crystal, space group, functional, remark, top zone-centre optical mode [cm⁻¹]
Cs4RbH5, "R-3m, rhombohedral", ML-r²SCAN, without LO-TO splitting, 829
Mg3VS4, "I4/mmm, tetragonal", ML-r2SCAN+rVV10, without LO-TO splitting, 348